{"formula": "amorphous Al2Si2O7 on ML WS2", "xc": "ML-r²SCAN with hybrid band edges", "remark": "a learned potential made the glass; this method failed a lab check", "electron barrier [eV]": 2.21}
{"formula": "amorphous Dy0.6B0.4O1.5 on GaN", "xc": "ML-r²SCAN with hybrid band edges", "remark": "a learned potential made the glass; this method failed a lab check; 4f levels left out", "electron barrier [eV]": 2.42}
{"formula": "amorphous Zr0.8Ta0.2O2.1 on 4H-SiC", "xc": "ML-r²SCAN with hybrid band edges", "remark": "a learned potential made the glass; this method failed a lab check", "electron barrier [eV]": 0.30}
{"formula": "amorphous Sc0.8Zn0.2O1.4 on 4H-SiC", "xc": "ML-r²SCAN with hybrid band edges", "remark": "a learned potential made the glass; this method failed a lab check", "electron barrier [eV]": 0.33}